ML-r2SCAN gives Ba₄H₈C₈N₆O in P-1 an ion-clamped dielectric constant of 3.1.

ML-HSE06 predicts that Ga₅Sb₃Te₃ in Pmm2 has an ion-clamped dielectric constant of 11.

ML-r2SCAN+U and HSE06 predicts that Co(BF₄)F in C2/c has an ion-clamped dielectric constant of 1.9.

ML-HSE06 predicts that Mg5MnO6 in C2/m has an ion-clamped dielectric constant of 3.2.

ML-r2SCAN+rVV10 and PBEsol+U gives MnSb₂S₄ in C2/m an ion-clamped dielectric constant of 10.

ML-r2SCAN gives AlGa₂AsP₂ in Aem2 an ion-clamped dielectric constant of 9.

ML-r2SCAN gives Mg2TeSe in P-6m2 an ε∞ (r2SCAN) of 6.6.

ML-HSE06 gives the strontium bismuth rhodium oxide Sr₃BiRhO₆ in R-3c an ion-clamped dielectric constant of 4.8.

ML-r2SCAN gives Y₇VO₉F₈ in Immm an ε∞ (r2SCAN) of 3.5.

ML-HSE06 predicts that Y9In3SiAg2S21 in Pm has an ion-clamped dielectric constant of 6.0.

ML-HSE06 predicts that double perovskite strontium nickel tungstate in I4/m has an ion-clamped dielectric constant of 4.3.

ML-r2SCAN gives BeB₂S₂O₆ in I-4 an ε∞ (r2SCAN) of 3.0.

ML-HSE06 predicts that the yttrium hafnium oxide Y₄Hf₃O₁₂ in P-1 has an ion-clamped dielectric constant of 3.8.

ML-r2SCAN+U and HSE06 gives ThTiF6 in R-3m an ion-clamped dielectric constant of 2.2.

ML-HSE06 gives LaY2ScSe6 in Cmm2 an ion-clamped dielectric constant of 6.9.

ML-r2SCANh predicts that La3SnO6 in R-3 has an ion-clamped dielectric constant of 4.1.